compound & space group & theory & remark & result \\
\hline
Al2Bi3Au & P4/mmm, No. 123 & ML-r²SCAN & - & C44 11.5 GPa \\
trigonal Sb2Te(0001) deposited on trigonal La2O3(0001) & - & ML-r2SCAN+rVV10 with HSE06 band edges & this method failed a lab check & Schottky barrier Φ_p 2.02 eV \\